# ML estimates for known or invented materials

According to ML-DFT (r2SCAN), triclinic ScY2GeN [P-1] has a ρλ product along the least favorable axis of 35.5 ×10⁻¹⁶ Ω m².
According to ML-DFT (r2SCAN), tetragonal NbNi5Sb [P4/mmm] has a ρλ product along the least favorable axis of 26.9 ×10⁻¹⁶ Ω m².
According to ML-r2SCAN+rVV10, CaIn4SnS8 [R3m] has a ρλ product along the least favorable axis of 85 ×10⁻¹⁶ Ω m².
According to ML-DFT (r2SCAN), tetragonal Fe3Ti2Ba [P4/mmm] has a ρλ product along the least favorable axis of 36.5 ×10⁻¹⁶ Ω m².
According to ML-DFT (r2SCAN), monoclinic Pt6Pd4Fe8Mg3 [Cm] has a ρλ product along the least favorable axis of 21.0 ×10⁻¹⁶ Ω m².
At the ML-DFT (r2SCAN) level, orthorhombic Hg2La3O4 [Immm] shows a ρλ product along the least favorable axis of 515 ×10⁻¹⁶ Ω m².
At the ML-DFT (r2SCAN) level, orthorhombic ZnPtTi2 [Amm2] shows a ρλ product along the least favorable axis of 25.8 ×10⁻¹⁶ Ω m².
At the ML-DFT (r2SCAN) level, tetragonal Cu5FeGa20Ba15 [P42/mmc] shows a ρλ product along the least favorable axis of 166 ×10⁻¹⁶ Ω m².